Machine-learning estimates, not calculations

Ni(100)/ScPtSb(110) by ML-estimated r2SCAN+rVV10 (remark: this method failed a lab check: work of separation) → ideal work of separation 3.03 J/m²
Y5Ge3(0001)/PdCoO2(01-15) by ML-estimated r2SCAN+rVV10 → ideal work of separation 4 J/m²
Cr(100)/Te(10-10) by ML-estimated r2SCAN+rVV10 (remark: this method failed a lab check: work of separation) → ideal work of separation 2.2 J/m²
Cs(100)/cubic HfO2(111) by ML-estimated r2SCAN+rVV10 (remark: this method failed a lab check: work of separation) → ideal work of separation 0.63 J/m²